K2Ge2Se3 (C2/m)
functional: ML-r2SCAN+rVV10
conduction-band effective mass: 0.43 m0

CaTaSeCl11 (P21/m)
functional: ML-r2SCAN+rVV10
conduction-band effective mass: 4.5 m0

Rb3K2TlI6 (C2/m)
functional: ML-r2SCAN+rVV10
conduction-band effective mass: 0.68 m0

LiGaFe$_{4}$O$_{8}$ (F-43m)
functional: ML-r2SCAN+U
conduction-band effective mass: 1.94 m0

Li$_{4}$PbGeO$_{6}$ (C2)
functional: ML-r2SCAN
conduction-band effective mass: 0.56 m0

Rb$_{2}$H$_{2}$Cl$_{3}$F (Fmm2)
functional: ML-r2SCAN
conduction-band effective mass: 0.46 m0

Sr$_{8}$ZrPd$_{3}$Pt$_{4}$O$_{24}$ (Pc)
functional: ML-r2SCAN
conduction-band effective mass: 1.44 m0

La$_{2}$Mn$_{2}$O$_{5}$ (Ima2)
functional: ML-r2SCAN+rVV10
conduction-band effective mass: 0.73 m0